Estimates from a network trained on simulations for real and hypothetical materials.

Calculations on SiO2/HfO2 (amorphous, oxide dipole layer with Po/Y = 50/50) with ML-r2SCAN (remark: a learned potential made the glass; this method failed a lab check; the HfO2 is largely crystalline) yield a threshold shift of -0.736 V. Calculations on SiO2/HfO2 (amorphous, oxide dipole layer with Sr/Y = 75/25) with ML-r2SCAN (remark: a learned potential made the glass; this method failed a lab check; the HfO2 is largely crystalline) yield a threshold shift of -1.012 V. With ML-r2SCAN, we obtain for SiO2/HfO2 (amorphous, oxide dipole layer with Ge/Sc = 50/50) (remark: a learned potential made the glass; this method failed a lab check; the HfO2 is largely crystalline) a threshold shift of -0.090 V. Calculations on amorphous SiO2/HfO2 with an oxide layer of 75% Ta and 25% U with ML-r2SCAN (remark: a learned potential made the glass; this method failed a lab check; the HfO2 is largely crystalline) yield a threshold shift of -0.274 V.